{"compound": "monoclinic SrBiScHfS6", "space_group": "Pc", "method": "ML-HSEsol", "static dielectric constant ε_0": 31.3}
{"compound": "molybdenum (110) on top of molybdenum disilicide (110)", "method": "ML-r²SCAN+rVV10", "remark": "this method failed a lab check", "interface separation energy [J/m²]": 4.92}
{"compound": "tetragonal PdHgAs(101) surface", "space_group": "I4/mmm", "method": "ML-r²SCAN", "work function φ [eV]": 4.65}
{"compound": "alumina with a Ru3Pb overlayer", "method": "ML-r²SCAN", "remark": "a learned potential made the glass; this method failed a lab check", "eWF [eV]": 4.33}